Properties predicted by machine learning (not first-principles results):

[ML-HSE06] NiPtSb (P21/c): predicted band gap = 0.00 eV